About these data: all values are estimated by a machine-learned model of the named method and are neither calculated nor measured. Some random noise has been added.

For a pair of adjacent defects in SiGe comprising the Na_Ge substitutional defect and Ba substituting for Ge, the neutral-pair binding energy expected from ML-estimated HSE06 is 3.0 eV.
The entry for the Nb interstitial held at a vacant site bordered by two Sb in substitutional positions in silicon records the ML-estimated HSE06 interstitial trapping energy (energy before capture minus energy after, neutral charge states throughout) as about 2.4 eV.
Estimated neutral-state binding energy for the Fe-on-Ge substitution with O on the Si sublattice as its nearest neighbour in SiGe (ML-estimated HSE06): about 1.7 eV.
ML-estimated HSE06 binding energy (drop in energy from two distant neutral defects to one neutral pair) for H at an interstitial site and the Sr_Si substitutional defect in adjacent positions in the silicon lattice: 2.5 eV.
In ML-estimated HSE06, the pair binding strength (energy by which the neutral pair lies below its separate neutral constituents) associated with an interstitial N atom in the first coordination shell of Sn at a site normally held by Ge in SiGe (F-43m) is about 0.36 eV.
Checked the ML-estimated HSE06 pair binding energy (energy of the isolated neutral defects minus that of the neutral pair) for the nearest-neighbour configuration of an interstitial Co atom and Mo on the Si sublattice in silicon and got 1.7 eV.
For germanium with the Na_Ge substitutional defect sitting right next to an extra O atom between lattice sites, we find the ML-estimated HSE06 neutral complex binding energy to be 1.5 eV.
Turning to one Na atom in place of a host Ge atom and one C atom in place of a host Ge atom on neighbouring sites in SiGe, the ML-estimated HSE06 complex binding energy (sum of the two neutral formation energies minus that of the neutral pair) amounts to about 0.60 eV.
Note that the ML-estimated HSE06 total binding energy (energy released on assembling the neutral cluster from isolated neutral defects) for a dopant-vacancy complex of composition C2In2V in silicon is 3.3 eV.
For reference, the ML-estimated HSE06 neutral-pair binding energy (positive when the pair is more stable than its separate neutral parts) for a pair of adjacent defects in silicon comprising Ru occupying one Si site and a single Na atom replacing Si is 1.82 eV.
Note on Bi substituting for Si and interstitial Zn side by side in Si (Fd-3m): complex binding energy (sum of the two neutral formation energies minus that of the neutral pair) with ML-estimated HSE06 is 0.2 eV.
The short answer is that the ML-estimated HSE06 neutral-state binding energy for the first-neighbour pair formed by the H-on-Si substitution and a single Zn interstitial in SiGe, ordered as zinc blende (the real alloy is random) is 3.69 eV.
The predicted binding energy for the nearest-neighbour pair of the C_Ge substitutional defect and the Y_Ge substitutional defect in Ge (Fd-3m) (remark: all defects neutral), using ML-estimated HSE06, is about 1.7 eV.
We report the ML-estimated HSE06 incremental binding energy (separate cluster and interstitial minus the combined complex, all neutral) for Cl at an interstitial site attached to the vacancy-centred B2V cluster in germanium as about 3.8 eV.
For O occupying one Si site adjacent to interstitial Nb in SiGe (F-43m), the defect binding energy (pair and separate parts all uncharged, positive means bound) expected from ML-estimated HSE06 is 2.2 eV.
